Task: estimate the ML-r2SCAN meta-GGA result for trigonal Ag₂IrMg₆ (space group P3̄m1).
Answer: estimated band gap Eg 0.00 eV

Q: What does ML-r2SCAN+rVV10 give for orthorhombic BiP₄Y₆ (space group Cmcm)?
A: The estimated band gap Eg is 0.00 eV.